In place of calculations or measurements, all entries below give a machine-learned model's estimate of what the named method would yield. Some random noise has been added.

Result for Pb(111)/Al-ended 211 MAX-type Ti2AlC(0001) with O at a coverage of 0.86 ML between film and substrate (remark: this method has passed no lab check, and failed one on pairs that react), ML-predicted r2SCAN+rVV10 level, relaxed separation energy per unit area: 0.6 J/m².
Evaluating the relaxed interfacial work of separation for the interface between Rh(111) and α-cristobalite-type SiO2(111) containing C at an areal density of 6.7 nm^-2 (remark: not checked against measurements) with ML-predicted r2SCAN gives 0.54 J/m².
The work of adhesion (energy per area to part the interface into relaxed surfaces, leaving the impurity where the energy is lower) obtained with ML-predicted r2SCAN for Bi(0001) deposited over O at a dose of 8.9e14 cm^-2 on W-ended CuAl2-type W2B(001) (remark: not checked against measurements) is about 0.5 J/m².
The work of adhesion (energy per area to part the interface into relaxed surfaces, leaving the impurity where the energy is lower) obtained with ML-predicted r2SCAN+rVV10 for CrB-type VB(101) coated with La(111), with B at 1 monolayer coverage at the boundary (remark: this method has passed no lab check, and failed one on pairs that react) is 3.6 J/m2.
When Cr(110) on TiB(101) (FeB structure) with 1/3 ML of H where the two meet (remark: this method has passed no lab check, and failed one on pairs that react) is treated with ML-predicted r2SCAN+rVV10, the work of separation (relaxed, with the impurity staying on whichever surface gives the lower energy) is 3.14 J/m².
As for the Pb(111)/MoSi2(001) (molybdenum disilicide structure) junction incorporating N at a coverage of 1.56 ML (remark: not checked against measurements), the relaxed work of separation (impurity left on the energetically preferred surface) with ML-predicted r2SCAN comes out at 0.54 J/m².
ML-predicted r2SCAN+rVV10 relaxed film-substrate work of separation for an interface holding an amount of C equivalent to 1.50 ML between Pb(111) and rutile-type MgF2(110) (remark: this method failed a lab check: a work of adhesion's change between two substrates): 0.2 J/m².
In the case of a film of Ag(001) on anti-anatase-type Mo2N(001) with C at a dose of 4.2e14 cm^-2 at the interface (remark: not checked against measurements), the relaxed interfacial work of separation from ML-predicted r2SCAN is about 0.86 J/m2.
Using ML-predicted r2SCAN+rVV10, we find that the impurity-modified work of separation for the Ba(110)/bixbyite-type Sc2O3(110) interface with F impurities at 1.0e15 cm⁻² (remark: this method failed a lab check: a work of adhesion's change between two substrates) is 1.42 J/m².
For the Zn(0001)/V-ended A15-type V3Si(111) boundary decorated with 4.0 atoms of B per square nanometre (remark: this method has passed no lab check, and failed one on pairs that react), the relaxed work of adhesion at the ML-predicted r2SCAN+rVV10 level of theory is 3.08 J/m2.
Question: For the interface between Pd(001) and InTaO4(-111) (wolframite structure) containing 7.0 atoms/nm² of Cl (remark: this method failed a lab check: a work of adhesion's change between two substrates), what is the relaxed work of adhesion in ML-predicted r2SCAN+rVV10? Answer: 0.5 J/m2.
With ML-predicted r2SCAN, the relaxed work of separation (impurity left on the energetically preferred surface) for the Ni(111)/wurtzite-type AlN(10-10) interface after the addition of a sheet density of 9.7e14 P atoms per cm² (remark: not checked against measurements) is 1.1 J/m2.
Within the ML-predicted r2SCAN approximation, the relaxed separation work for the Pt(111)/B-ended TiB2(0001) (aluminium diboride structure) junction incorporating 3.6 atoms of Cl per square nanometre (remark: not checked against measurements) takes the value 0.91 J/m2.
We report the ML-predicted r2SCAN+rVV10 work of separation (relaxed separated slabs minus the joined interface, per unit area, with the impurity on its preferred side) for Sn(100) on Fe2P-type Pd2Si(10-11) with 11.0 C atoms per square nanometre where the two meet (remark: this method has passed no lab check, and failed one on pairs that react) as 1.06 J/m2.
With the ML-predicted r2SCAN+rVV10 functional, the film-substrate work of separation (including relaxation, with the impurity remaining on the surface where it is more stable) for the Al(001)/TiSi2(001) (C49 structure) junction incorporating 13.7 atoms of C per square nanometre (remark: this method has passed no lab check, and failed one on pairs that react) works out to 1.3 J/m2.
For a system consisting of Rh(001) deposited over an amount of C equivalent to 0.62 ML on polar orthorhombic hafnia-type HfO2(100) (remark: this method failed a lab check: a work of adhesion's change between two substrates), the ML-predicted r2SCAN+rVV10 film-substrate work of separation (including relaxation, with the impurity remaining on the surface where it is more stable) is 0.6 J/m².
